Estimated by a model fitted to DFT

{"compound": "NaTmS₂(10-14) on Sb₂Se₃(100)", "method": "estimated r2SCAN+rVV10", "work of separation [J/m^2]": 0.31}
{"compound": "TiO(20-1) on NbIr(110)", "method": "estimated r2SCAN+rVV10", "work of separation [J/m^2]": 3.52}
{"compound": "ThP(100) on MoB₂(01-12)", "method": "estimated r2SCAN+rVV10", "work of separation [J/m^2]": 2.36}
{"compound": "ZrTe(10-10) on MgAg(111)", "method": "estimated r2SCAN+rVV10", "work of separation [J/m^2]": 1}
{"compound": "CaCrO₄(110) on hexagonal MoTe₂(0001)", "method": "estimated r2SCAN+rVV10", "work of separation [J/m^2]": 0.3}
{"compound": "Fm-3m Pt(100) on Cmcm ScSi(001)", "method": "estimated r2SCAN+rVV10", "work of separation [J/m^2]": 4.91}
{"compound": "C2/m Al2O3(100) on F-43m LiAlGe(110)", "method": "estimated r2SCAN+rVV10", "work of separation [J/m^2]": 0.47}
{"compound": "Mo(110) on NiAl(111)", "method": "estimated r2SCAN+rVV10", "work of separation [J/m^2]": 4.28}
{"compound": "Th₂N₂Te(102) on Pr₂O₂S(01-11)", "method": "estimated r2SCAN+rVV10", "work of separation [J/m^2]": 0.94}
{"compound": "TaAs(001) on Ta(110)", "method": "estimated r2SCAN+rVV10", "work of separation [J/m^2]": 5.19}
{"compound": "CaGeN₂(100) on tetragonal ZrO₂(100)", "method": "estimated r2SCAN+rVV10", "work of separation [J/m^2]": 2.1}
{"compound": "YB₄(110) on bcc W(110)", "method": "estimated r2SCAN+rVV10", "work of separation [J/m^2]": 4.47}
{"compound": "NbP(101) on TiW(100) [bcc (100)]", "method": "estimated r2SCAN+rVV10", "work of separation [J/m^2]": 4.65}
{"compound": "TaGe₂(10-10) on Ni₃B(010)", "method": "estimated r2SCAN+rVV10", "work of separation [J/m^2]": 4.35}
{"compound": "Ti₂O₃(0001) on PbSe(111)", "method": "estimated r2SCAN+rVV10", "remark": "this method failed a lab check: work of separation", "work of separation [J/m^2]": 1.44}
{"compound": "IrGe(101) on hexagonal CdSe(10-10)", "method": "estimated r2SCAN+rVV10", "remark": "this method failed a lab check: work of separation", "work of separation [J/m^2]": 1.47}